Surrogate-model predictions for possibly hypothetical materials:

[ML-r²SCAN+rVV10] Re(0001) on Al-ended Ti2AlC(0001) (211 MAX structure) (remark: this method failed a lab check): interfacial cleavage energy = 4.24 J/m2
[ML-r²SCANh] ordered Bi₂Te₁.₅Se₁.₅ (Cm, No. 8): high-frequency dielectric constant = 18.4
[ML-r²SCAN] BaCaSi₂F₁₂ (P2/m, No. 10): predicted band gap = 7.71 eV
[ML-r²SCAN+rVV10] single-layer MoSSe (S side down)/Td-MoTe₂ interface: work of adhesion W_adh for rigid separation = 0.28 J/m2
[ML-r²SCAN] LaCrOS₂ (Pnma, No. 62): average linear thermal expansion coefficient at 300 K = 9.4 10⁻⁶/K
[ML-r²SCAN] B₂S₃ (R3̄c, No. 167), T = 300 K: phonon thermal conductivity of the isotopically pure crystal = 13.2 W m⁻¹ K⁻¹
[ML-r²SCAN] SrAl₃In (Fm3̄m, No. 225): formation energy per atom = -0.19 eV/atom
[ML-r²SCAN+rVV10] single-layer ZrNCl/AuIn₂ (111) interface: work of adhesion W_adh for rigid separation = 0.29 J/m2
[ML-r²SCAN] Au₂Al₂Sn (P6₃/mmc, No. 194): modulus of rigidity (G) = 34.8 GPa
[ML-r²SCAN with HSE06 band edges] Hf(CO₃)₂ (P6₃/mmc, No. 194), hafnium self-interstitial (Hfᵢ) (remark: further charges may be stable): (0/1+) charge transition level above the VBM = 4.43 eV
[ML-r²SCAN] Lu₇YTa₈O₃₂ (C2, No. 5) (remark: without LO-TO splitting): highest-frequency Γ mode without LO–TO splitting = 839 cm^-1
[ML-r²SCAN+rVV10] K2CuGe (F-43m): predicted band gap = 0.00 eV
[ML-r²SCAN] CaZn₃(BO₃)₂F₂ (P3̄, No. 147), neutral fluorine vacancy defect (Vac_{F}), F-rich regime: formation energy = 5.84 eV
[ML-r²SCAN] HfFeP (Cm, No. 8): plasma energy = 1.56 eV
[ML-r²SCAN] AgZn₆Al₁₇O₃₂ (P4̄m2, No. 115), neutral oxygen vacancy defect (Vac_{O}), O-rich regime: formation energy = 4.54 eV
[ML-r²SCAN] WPd₃ (P6₃/mmc, No. 194): average linear thermal expansion coefficient at 300 K = 9.5 10⁻⁶/K
[ML-r²SCAN] amorphous Te–La–O (25.2 at.% Te, 9.8 at.% La and 65 at.% O) (remark: a learned potential made the glass): static relative permittivity = 18.4
[ML-r²SCAN] PtGe2O6 (P42/mnm): average LTC at 300 K excluding isotope scattering, from r2SCAN Boltzmann transport calculations = 37 W m⁻¹ K⁻¹
[ML-r²SCAN] Co₃SnSi (R3̄m, No. 166), (0001) surface plane: work function φ = 4.59 eV
[ML-r²SCAN+U and HSE06] SrV9Ni2O17 (R3m): static k value = 19.6
[ML-r²SCAN+rVV10 with HSE06 band edges] PbCl₂ (101) (Pnma)/FeBO₃ (0001) (R3̄c) heterostructure: hole barrier from the film into the substrate = 0.96 eV
[ML-HSE06 with spin–orbit coupling] Ge₀.₆₂₅Si₀.₃₇₅/Ge₀.₇₅Si₀.₂₅ heterojunction (substrate: Si₀.₂₅Ge₀.₇₅(001)) (remark: this method failed a lab check): electron barrier from the first layer into the second layer = 0.13 eV
[ML-r²SCAN] Nd₂SmPa₃O₁₂ (Fddd, No. 70), T = 300 K: phonon thermal conductivity of the isotopically pure crystal = 5.2 W m⁻¹ K⁻¹
[ML-r²SCAN+U] C(SeO3)2 (P21/c): high-frequency dielectric constant = 3.46
[ML-r²SCAN with HSE06 band edges] Ru₂B₃ contact on AlGaSb₂ (110) (remark: this method failed a lab check): Schottky barrier to the conduction band = 0.30 eV
[ML-r²SCAN] ScZn2InP2O2 (C2/c), at 300 K: phonon thermal conductivity of the isotopically pure crystal = 4.3 W m⁻¹ K⁻¹
[ML-r²SCAN] V₃O₅ (P4/mmm, No. 123): modulus of rigidity (G) = 89 GPa
[ML-r²SCAN] Sc₉Al₃IrRh₁₅ (Pc, No. 7): plasma energy = 2.96 eV
[ML-r²SCAN with HSE06's shift] amorphous Y43La34Hf23 oxide (remark: a learned potential made the glass; this method failed a lab check): predicted Tauc gap = 5.30 eV
[ML-r²SCAN] Y9Mg4Pt (P63/mmc) (remark: without LO-TO splitting): highest-frequency Γ mode without LO–TO splitting = 224 cm^-1
[ML-BEEF-vdW, on RPBE's structures] TiNbN (P4/nmm, No. 129), (001) surface plane: adsorption energy ΔE_O calculated with the BEEF-vdW functional = -0.14 eV
[ML-r²SCAN] KEr(SO₄)₂ (P2₁/c, No. 14), (102̄) surface plane (remark: 4f levels left out): valence band maximum below the vacuum level = 7.23 eV